A fitted model's guesses for materials that may not exist:

amorphous Ge47Sb16Te37 / ML-r²SCAN+rVV10 (remark: a learned potential made the glass) / mean coordination 3.1